Neural-network predictions for possibly hypothetical materials:

Formula	Space group	Case	Functional	Remark	Result
lead ferrocyanide	P-3	-	ML-r²SCAN	-	isotopically pure average lattice thermal conductivity at room temperature (r2SCAN, BTE) 1.3 W/m-K
In0.625Al0.375As/In0.8125Al0.1875P heterojunction, strained to InAs (001)	-	-	ML-HSE06 with spin–orbit coupling	this method failed a lab check	valence band offset of In0.625Al0.375As with respect to In0.8125Al0.1875P 0.2 eV
Al2GaAs3	Cc	point defect C(As)	ML-HSE	further charges may be stable	transition level ε(0/−1) measured from the VBM 0.0 eV
Cmcm ScSi(111) on P63/mmc NiAs(10-10)	-	-	ML-r2SCAN+rVV10	this method failed a lab check	work of separation 1.9 J m-2
amorphous SiO2/HfO2 with an oxide layer of 75% Zr and 25% Ba	-	-	ML-r²SCAN	a learned potential made the glass; this method failed a lab check; the HfO2 is largely crystalline	ΔVt -0.53 V
orthorhombic TlF (001)/rhombohedral CaPdF6 (01-12) interface	-	-	ML-r2SCAN+rVV10	this method failed a lab check	work of separation 0.5 J m-2
Hf6GaCu5As4	P-62m	-	ML-r2SCAN+rVV10	-	B_0 154 GPa
K2S2O7	P-1	(001) surface	ML-r²SCAN	-	surface formation energy 0.2 J m-2
NaSi2As3	Cmc21	As on Si's site	ML-HSE	further charges may be stable	transition level ε(0/−1) measured from the VBM 0.9 eV
β-Al0.75Ga1.25O3/β-Al1.5Ga0.5O3 heterojunction, strained to β-In0.5Ga1.5O3 (001)	-	-	an ML model of a dielectric-dependent hybrid with spin–orbit coupling	this method failed a lab check	valence band offset of β-Al0.75Ga1.25O3 with respect to β-Al1.5Ga0.5O3 0.3 eV
C7H6AgN5	P21/c	-	ML-r2SCAN and r2SCAN+rVV10	-	high-frequency dielectric constant 3.2
(110)-oriented indium phosphide surface	F-43m	-	ML-r2SCAN+rVV10	-	valence band maximum below the vacuum level 5.4 eV
a-GeTeS (atomic ratio Ge:Te:S = 51:30:19)	-	-	ML-r²SCAN	a learned potential made the glass	static relative permittivity ε_r 27
(100)-oriented Cu4Ac3Si4 surface	Immm	-	ML-r²SCAN	-	electron work function 3.5 eV
(100)-oriented ordered ZnSe0.75S0.25 surface	P-43m	-	ML-r2SCAN+rVV10	-	valence band maximum below the vacuum level 5.8 eV
tetragonal FePt (100) on top of t-ZrO2 (100), coincidence cell 3	-	-	ML-r2SCAN+rVV10 with HSE06 band edges	this method failed a lab check	Schottky barrier Φ_n 1.5 eV